These notes report only estimates from a machine-learned model of what the named methods would give, not calculations or measurements. Some random noise has been added.

The segregation energy (energy change on moving the dopant from inside the semiconductor to its most stable interface site) for nitrogen substituting for Ge at the plane of contact between Zr and Ge(111) (remark: an idealized interface), according to surrogate DFT-r2SCAN, is -4.12 eV.
The surrogate DFT-r2SCAN prediction for the solute segregation energy (energy with the dopant at its preferred interface site less that with it in the semiconductor) of one scandium atom in an interstitial position at the interface of ZrPt3 (relaxed from COD 1522858) on Si(111) (remark: an idealized interface) is about -2.1 eV.
Here the dopant segregation energy (positive if the dopant prefers the semiconductor interior to every interface site) for an interstitial hydrogen atom at the boundary between Ge(001) and a film of amorphous Al2Si2O7 (remark: an idealized interface; a learned potential made the glass) is given by surrogate DFT-r2SCAN as -1.8 eV.
Applied to the fluorine interstitial at the interface of Si(001) with an overlayer of amorphous Sc0.9Hf0.1O1.55 (remark: an idealized interface; a learned potential made the glass), surrogate DFT-r2SCAN gives the interfacial segregation energy as -1.6 eV.
As for gallium substituting for Si sitting between the NbGe2 film and the Si(111) surface (remark: an idealized interface), the interfacial segregation energy (energy at the preferred interface site, taking the semiconductor interior as zero) with surrogate DFT-r2SCAN comes out at -1.0 eV.
Evaluating the segregation energy (final minus initial energy as the dopant leaves the semiconductor interior for the best interface site) for Nb on Ge(001) with the platinum interstitial at the interface (remark: an idealized interface) with surrogate DFT-r2SCAN gives about -2.7 eV.
Surrogate DFT-r2SCAN predicts the segregation energy for the Mo_i defect sitting between the Eu film and the SiGe(001) surface (remark: an idealized interface) to be -2.0 eV.
For manganese at an interstitial site where BaGe6 meets Si(110) (remark: an idealized interface), the interfacial dopant segregation energy at the surrogate DFT-r2SCAN level of theory is -0.90 eV.
With exchange and correlation described by surrogate DFT-r2SCAN, the interface segregation energy for the HfGe2 (C49)/Ge(001) heterointerface hosting manganese at an interstitial site (remark: an idealized interface) is about -2.8 eV.
The value we adopt for the surrogate DFT-r2SCAN bulk-to-interface transfer energy (dopant energy at the best interface site minus that in the semiconductor) of one nickel atom in an interstitial position at an interface site in the Sc5Si3 (Mn5Si3 type)/Si(111) stack (remark: an idealized interface) is about -2.01 eV.
In surrogate DFT-r2SCAN, the segregation energy (minimum dopant energy over interface sites minus its energy within the semiconductor) associated with the ScIr (relaxed from COD 1537629)/Si(111) heterointerface hosting a single sodium interstitial (remark: an idealized interface) is -0.32 eV.
Entry for an interstitial nickel atom placed at the Ba-on-SiGe(110) interface (remark: an idealized interface): surrogate DFT-r2SCAN interface segregation energy (referenced to the dopant inside the semiconductor, negative if the best interface site attracts it) = -1.3 eV.
For a system consisting of the lithium interstitial at the Si(001) face beneath a layer of amorphous CaO (remark: an idealized interface; a learned potential made the glass), the surrogate DFT-r2SCAN energy of segregation (dopant at the optimal interface site minus dopant in the semiconductor) is -1.0 eV.
According to surrogate DFT-r2SCAN, the dopant segregation energy for one tellurium atom in place of a host Si atom at the interface between TiPt3 (relaxed from COD 1539263) and Si(110) (remark: an idealized interface) equals -2.6 eV.
The table lists the surrogate DFT-r2SCAN interfacial segregation energy (energy at the preferred interface site, taking the semiconductor interior as zero) for tellurium at a site normally held by Si at the plane of contact between Pt and Si(110) (remark: an idealized interface) as -2.1 eV.
If you need the segregation energy (negative when the best interface site is more stable than a site inside the semiconductor) for the Na_i defect located at the Si(111)/Hf5Si3 boundary (remark: an idealized interface), surrogate DFT-r2SCAN gives about -0.4 eV.
